KNi3Pd4 (P4/mmm) | ML-DFT (r2SCAN) | dip reflectance: 54.1 %
Ti6NiRh4Se2 (R3m) | ML-DFT (r2SCAN) | dip reflectance: 46.5 %
AlGeMo2Os3 (Immm) | ML-DFT (r2SCAN) | dip reflectance: 53.6 %
YPt2Ga (P6_3/mmc) | ML-DFT (r2SCAN) | dip reflectance: 39.2 %